| formula | space group | method | result |
|---|---|---|---|
| Mn5Al4PdRh2 | Cmcm | ML-r2SCAN | volume-normalized absorption cross section of a small nanosphere in water (700–1350 nm) 5.31 μm²/μm³ |
| Sc2HgSn6 | Cmmm | ML-r2SCAN | interconnect figure of merit ρλ 17.8 ×10⁻¹⁶ Ω m² |
| ZnZrV(PO4)3 | Cc | ML-r2SCAN+U | v_l 7.52 km/s |
| Ca6MgTi | I4/mmm | ML-r2SCAN | Pugh's ratio B/G 1.75 |